Source of all values: a machine-learned model estimating the named method's output, not calculations or measurements. Some random noise has been added.

Q: What is the ML-HSE06 defect binding energy (pair and separate parts all uncharged, positive means bound) for the nearest-neighbour pair of substitutional Re on the Cu site and Br occupying one O site in cuprite Cu2O? A: 0.94 eV.
The ML-r2SCAN number for the relaxed separation work (lower of the values for leaving the impurity on the film or on the substrate) of CuAu(101)/rock salt-type TaN(110) with P at a coverage of 0.92 ML between film and substrate (remark: not checked against measurements) is 1.07 J/m2.
In ML-HSE06, the defect-pair binding energy associated with As at a site normally held by S in the first coordination shell of Si substituting for S in monolayer WS2 (remark: all defects neutral) is 1.29 eV.
The ML-r2SCAN result for the relaxed separation energy per unit area of the RuAl(110)/MoC(10-10) (tungsten carbide structure) boundary decorated with B impurities at 1.2e15 cm⁻² (remark: not checked against measurements) is about 3.1 J/m2.
For the Pt(111)/ZrO2(210) (polar orthorhombic hafnia structure) junction incorporating 8.6e14 atoms/cm² of O (remark: not checked against measurements), the relaxed work of separation (impurity left on the energetically preferred surface) at the ML-r2SCAN level of theory is 0.6 J/m².
Entry for one Ti atom in an interstitial position and S at an interstitial site side by side in zinc-blende GaP: ML-HSE06 pair binding energy (energy of the isolated neutral defects minus that of the neutral pair) = 1.79 eV.
For Sn occupying one Si site at an interface site in the NbNi3/Si(001) stack (remark: an idealized interface), ML-r2SCAN gives the interface segregation energy as -0.24 eV.
The ML-r2SCAN work of separation (relaxed, with the impurity staying on whichever surface gives the lower energy) for the Nb(110)/rock salt-type HfN(110) junction incorporating 11.0 atoms of F per square nanometre (remark: not checked against measurements) is 0.4 J/m².
Method: ML-HSE06; property: pairing energy (isolated neutral defects minus neutral pair, positive if bound); structure: the first-neighbour pair formed by an extra W atom between lattice sites and substitutional Se on the N site in cubic BN; value: -0.52 eV.
ML-HSE06 defect binding energy (pair and separate parts all uncharged, positive means bound) for rutile GeO2 containing Cd on the Ge sublattice and one In atom in place of a host Ge atom as nearest neighbours: 0.1 eV.
